BiFeO4 (I41md) by ML-r2SCAN+U (remark: without LO-TO splitting) => highest-frequency Γ mode without LO–TO splitting 682 cm^-1
Sm3Y2Ag3Ir6Pb3 (Pm), (010) surface by ML-r²SCAN => work function 3.7 eV
La2Pt3ZnSi4 (P-4m2), (112) surface by ML-r²SCAN => work function 3.9 eV
MgSSe (6.25% Se)/HgMgS (6.25% Hg) interface grown on AlAs0.875Sb0.125(001) by ML-HSE06 + spin-orbit coupling (remark: this method failed a lab check) => conduction band step from the first layer to the second layer -0.5 eV
MoRe2Ge7 (I4/mmm), (112) surface by ML-r²SCAN => r2SCAN-calculated hydrogen adsorption energy ΔE_H -0.4 eV
amorphous In43Mo32Hf25 oxide by ML-r2SCAN+rVV10 (remark: a learned potential made the glass) => formation energy per atom -2.5 eV per atom
MoHgP (I23, #197) by ML-r²SCAN => bulk modulus B0 120 GPa
Mg(10-10)/antimonene monolayer contact by ML-r2SCAN+rVV10 with HSE06 band edges (remark: this method failed a lab check) => φBn 0.7 eV